Formula, Space group, Method, Result
AsNSr3, P4/mbm, ML-r2SCAN, stiffness coefficient c66 37.0 GPa
I6Pb5Se2, C2/m, ML-r²SCAN+rVV10 and r²SCAN, highest polar longitudinal optical phonon frequency 175 cm^-1
IrRu5, P-62m, ML-r2SCAN, interband imaginary permittivity ε″ at 0.75 eV 43.3
FeLa2Ni3O11TaZn, Imma, ML-r²SCAN+U, spacing of the two lowest conduction bands in the spin channel of the CBM 0.03 eV
GeIr2O6Sr, C2/c, ML-r2SCAN, vibrational Helmholtz energy A_vib at 200 K 57.3 meV per atom
AuInSe2, P4_2/m, ML-r²SCAN+rVV10 and r²SCAN, frequency ω of the strongest infrared-active mode 190 cm^-1
BiSc14Sn, P4/mmm, ML-r2SCAN, stiffness coefficient c33 83 GPa
CaMg2Ru3Sc2Zn, R-3m, ML-r2SCAN, speed of sound (transverse waves) 2.46 km/s